Estimates, from a fitted model

Columns: ML-estimated band gap energy [electronvolts]; ML-estimated average atomic volume [Å³ per atom]
Rb₃CrMnO₈ | 1.3 17.33
LiEuF4 | 5.0 12.19
Ga₆S₁₀Pb | 2.9 22.5
Na₃YLu₂O₆ | 6.0 13.38
CaHg0.7Pd2.3O4 [Pm-3n] | 0.69 12.58
V₂CoS₆ | 0.45 16.78
AgRb(FSe₄)₂ | 1.9 25.3
Cr₂WO₂.₄S₃.₆ | 1.4 15.79
Eu₂CN₁.₉₂P₀.₀₈Cl₂ | 2.8 20.6
SrAl₂GeS₆ | 3.4 22.3
TlI₃ | 1.5 41.3
AgYb(PS₃)₂ | 1.8 21.5
FePbSe₀.₁₂S₁.₈₈ | 0.72 22.1
CsHSe | 3.7 29.9
Ag₅Y₀.₃Sb₀.₇S₄ | 1.4 20.7
Tb₂YCrO₆ | 3.1 12.45